Estimates, from a fitted model

For each compound: ML-estimated band gap [electron-volts]; ML-estimated melting point [kelvin]
K0.3Rb0.7NaMoO4 | 4.5 1070
YbBi2OF7 | 3.9 1256
EuSi6N8 | 2.9 2212
Ba2.4Sr0.6MgTa2O9 [P-3m1] | 4.3 2147
SiAg8Se6 | 1.1 1076
Rb2Ta0.8Nb0.2AgSe4 | 2.1 1041
Rb2SnBr5.42I0.58 | 2.2 764
NaInCl4O12 | 6.1 496
RbGd9(Cd2S9)2 | 2.6 1699
Sr2CdCu2(SO)2 | 2.3 1499
Si0.9Sn0.1 | 0.9 1342
GaAs0.45P0.55 | 2.0 1482
LaRuS2O | 0.61 1573
ZnSb2Te4 [C2/m] | 0.53 780
As5Ce3RbSb | 0.49 1578
Ba3Dy2F2O5 | 5.2 2043
Ba2Nb2O7 | 3.8 1748
orthorhombic LiZnSbSe4 [#40] | 1.7 899
orthorhombic Ba1.2Ho2Cd1.8As4S16 [#60] | 2.2 1030
Cs6TeBr4 | 4.1 941
potassium rubidium fluoride (K0.8Rb0.2F) | 10.2 1066
Sr2BeO2Br2 | 5.5 1351
BeGeTe4Cu2 | 0.9 1054
cesium cadmium sulfide (Cs2Cd3S4) | 3.2 1273
strontium lithium phosphide (SrLiP) | 2.1 1585
K2Cd3(SnS4)2 | 2.5 1032
La4NS3F3 | 2.9 1751
Mg2Ni0.8Cu0.2O3 | 3.2 2242
sodium iron cobalt oxide (Na6FeCo5O10) | 1.8 1378
indium gallium tin selenide (In0.8Ga3.2SnSe7) | 2.3 1096
W0.8Br0.2Te2 | 0.46 1152
hexagonal aluminum gallium antimonide (Al0.5Ga0.5Sb) [#186] | 1.1 1054